These calculated values have been blurred a little, so none is exact

crystal	symmetry	system	theory	remark	result
α-quartz SiO2	-	C_O-Na_i pair	approximate HSE06	C_O–Na_i(+1) is lower with its parts further apart	(+1/0) level measured from the valence band maximum 2.97 eV
cubic BAs	-	1NN complex of the As vacancy with substitutional Si on the As site	approximate HSE06	Si_As–v_As(+1) can rearrange into a lower defect; Si_As–v_As(0) can rearrange into a lower defect; at or just beyond a band edge in HSE06	transition level for +1/0 relative to the VBM -0.14 eV
HfO2	Pca21	Sc on Hf's site next to Ti on Hf's site	approximate HSE06	-	thermodynamic -2/-3 level above the valence band 5.13 eV
rhombohedral LaAlO3	R-3c	complex of substitutional Si on the Al site and a vacancy left by a missing Al atom at nearest-neighbour separation	approximate HSE06	the host may rearrange around Si_Al–v_Al(+2); the host may rearrange around Si_Al–v_Al(+1)	transition level above valence band (+2/+1) 0.64 eV
rutile SnO2	-	Zn replacing a Sn atom	approximate HSE06	-	energy of the +1/0 transition above the valence band top 0.43 eV
zircon-type HfSiO4	-	O vacancy	approximate HSE06	-	position of the +2/0 level above the VBM 3.32 eV
C-type Y2O3	-	F occupying one O site adjacent to an extra H atom between lattice sites	approximate HSE06	-	0/-1 thermodynamic level (from VBM) 4.91 eV
CaF2	Fm-3m	O replacing a F atom beside La at a Ca site	approximate HSE06	the host may rearrange around La_Ca–O_F(+2)	transition level above valence band (+2/+1) 1.46 eV
4H-SiC	-	As substituting for Si with the V_Si defect as its nearest neighbour	approximate HSE06	As_Si–v_Si(0) can rearrange into a lower defect; As_Si–v_Si can rearrange into a lower defect	transition level above valence band (0/-1) 2.3 eV
HfZrO4	Pc	C_O substitutional defect adjacent to Si at a site normally held by Hf, an ordered alloy	approximate HSE06	the host may rearrange around C_O–Si_Hf(+6); C_O–Si_Hf(+6) may not be converged	(+6/+4) level measured from the valence band maximum 2.28 eV
α-Al2O3	-	Al vacancy	approximate HSE06	the host may rearrange around v_Al(+1); v_Al can rearrange into a lower defect	+1/0 ionization level above the VBM 1.47 eV
hexagonal La2O3	P-3m1	Ge on La's site next to a vacancy of La	approximate HSE06	the host may rearrange around Ge_La–v_La(-4); Ge_La–v_La(-4) may not be converged; Ge_La–v_La can rearrange into a lower defect	ε(-2/-4) − E_V 3.68 eV